Properties predicted by machine learning for materials that may not exist

ML-r2SCAN meta-GGA run on AlFeDy in Pnma finished: lowest of the three principal unscreened plasma energies = 2.09 eV
ML-r2SCAN meta-GGA run on Ag5Pd5La2 in Pmmm finished: lowest of the three principal unscreened plasma energies = 3.31 eV
ML-r2SCAN meta-GGA run on Rh2Mg2B in Cmmm finished: lowest of the three principal unscreened plasma energies = 3.65 eV
ML-r2SCAN meta-GGA run on La8RuAu2 in C2/m finished: lowest of the three principal unscreened plasma energies = 2.07 eV
ML-r2SCAN meta-GGA run on ordered SrCa2Al0.5Ga1.5Ag2 in Fdd2 finished: lowest of the three principal unscreened plasma energies = 2.30 eV
ML-r2SCAN meta-GGA run on Zn3Ga2Cu3Se8 in R3m finished: lowest of the three principal unscreened plasma energies = 1.19 eV
ML-r2SCAN meta-GGA run on Nb2PdPt in Cmmm finished: lowest of the three principal unscreened plasma energies = 5.93 eV
ML-r2SCAN+rVV10 run on BaTh2Cu3Sb2Pt3S4 in P3m1 finished: lowest of the three principal unscreened plasma energies = 0.27 eV